# Surrogate-model predictions for known or invented materials (not calculations)

[ML-r2SCAN+U] Sr6V3O14 (P21/m): mean electron effective mass = 17.2 electron masses
[ML-r2SCAN+U] Tl2Ca(SeO4)2·6H2O (P2_1/c, No. 14): mean electron effective mass = 1.20 electron masses
[ML-r2SCAN+rVV10] Br2IPbRb (P4/mbm, No. 127): mean electron effective mass = 0.271 electron masses
[ML-r2SCAN] Br3MnN3 (Cmcm, No. 63): mean electron effective mass = 3.5 electron masses
[ML-r2SCAN] beta-AlF6Li3: mean electron effective mass = 0.67 electron masses
[ML-r2SCAN+rVV10] C11H9F2NO3 (P21): mean electron effective mass = 8.0 electron masses
[ML-r2SCAN+rVV10] C9H7AuBF4N7 (P2_1/m, No. 11): mean electron effective mass = 3.5 electron masses
[ML-r2SCAN+rVV10] FeC3N3H4Cl (P-1): mean electron effective mass = 10.8 electron masses
[ML-r2SCAN+rVV10] KNaIn2Br8 (P-1): mean electron effective mass = 0.51 electron masses
[ML-r2SCAN] K2O3Si (P2_1/c, No. 14): mean electron effective mass = 0.49 electron masses
[ML-r2SCAN] Ga4O8Ti (C2/m, No. 12): mean electron effective mass = 2.27 electron masses
[ML-r2SCAN] AsBe2H2K (Cmcm, No. 63): mean electron effective mass = 0.56 electron masses